Neural-network predictions for real and hypothetical materials (not first-principles results):

When Mn₃O₂F₄ (R3) is calculated with ML-r2SCAN+U, the shear modulus G is 41.6 GPa.
When I41/amd Mg2NF(101) on P63mc CdSe(10-10) is calculated with ML-r2SCAN+rVV10 with HSE06 band edges, the valence band offset (Mg₂NF relative to CdSe) is -0.09 eV.
When AgPN₂ (I4̄2d) (temperature: 300) is calculated with ML-r2SCAN+rVV10, the Tr(κL)/3 of the isotopically pure material at 300 K (BTE, r2SCAN functional) is 17.1 W/mK.
We ran ML-r2SCAN on NiSn₂Sb (P2/m) and found that its shear modulus G is 32.2 GPa.